Rough figures, taken from calculations and perturbed at random

We ran approximate HSE06 on a C_N-P_N pair in gallium nitride GaN (remark: the host may rearrange around C_N(+3)) and found that its binding energy (positive if they attract) (C_N(+3) + P_N(0) → C_N–P_N(+3)) is 1.84 eV.
When a Nᵢ-Nᵢ pair in m-HfO₂ is calculated with approximate HSE06 (remark: N_i–N_i(-6) can rearrange into a lower defect; N_i–N_i(-6) is lower with its parts further apart; the host may rearrange around N_i–N_i(-6); N_i–N_i(-6) may not be converged; N_i(-3) can rearrange into a lower defect; the host may rearrange around N_i(-3); N_i can rearrange into a lower defect), the binding energy (positive if they attract) (N_i(-3) + N_i(-3) → N_i–N_i(-6)) is -1.33 eV.
We ran approximate HSE06 on a Be_Si-Sc_Si pair in 4H-SiC (remark: Be_Si–Sc_Si can rearrange into a lower defect) and found that its binding energy (positive if they attract) (Be_Si(-2) + Sc_Si(-1) → Be_Si–Sc_Si(-3)) is -1.17 eV.
When N on O's site next to N on O's site in MgO (space group Fm-3m) is calculated with approximate HSE06, the binding energy (positive if they attract) (N_O(+1) + N_O(+1) → N_O–N_O(+2)) is 3.05 eV.
We ran approximate HSE06 on Cl on O's site next to Y on Al's site in alpha-Al2O3 (space group R-3c) and found that its binding energy (positive if they attract) (between neutral defects) is 0.68 eV.
When a N_O-Vac_Ga pair in monoclinic Ga₂O₃ is calculated with approximate HSE06 (remark: N_O–v_Ga can rearrange into a lower defect; v_Ga(+2) can rearrange into a lower defect; the host may rearrange around v_Ga(+2); v_Ga can rearrange into a lower defect), the binding energy (positive if they attract) (Fermi level at the host's own trapped hole's level) is 5.59 eV.